## WMoC₂ [Pmm2]
ML-DFT (r2SCAN) results
estimated energy gap: 0.0 eV

## Mg₄ScZn₁₆Si [C2/m]
ML-DFT (r2SCAN) results
unscreened plasma frequency: 4.9 eV

## hexagonal TaS₂(0001) deposited on body-centered cubic Li(110)
ML-r²SCAN+rVV10 results
remark: this method failed a lab check
ideal work of separation (W_sep): 2.3 J/m2

## ZrSn₂Te₄Se₂ [P3m1]
ML-r²SCAN+rVV10 results
E_form: -0.6 eV atom⁻¹

## amorphous In54Ti35Sn11 oxide
ML-DFT (r2SCAN) results
remark: a learned potential made the glass
static relative permittivity: 20

## SrCoCr₂O₈ [P1̄]
ML-r²SCAN+U results
estimated energy gap: 1.8 eV

## AcYb₂N₃ [P4mm]
ML-DFT (r2SCAN) results
E_form: -1.4 eV atom⁻¹

## C₄H₈Cl₂CuN₂O₄ [C2/c]
ML-DFT (r2SCAN) results
r2SCAN high-frequency relative permittivity: 3.0